Compound  Space group  Functional  Estimated band gap [eV]
V₂Cu₃O₈  Fm3̄m, No. 225  ML-r²SCAN+rVV10  0.77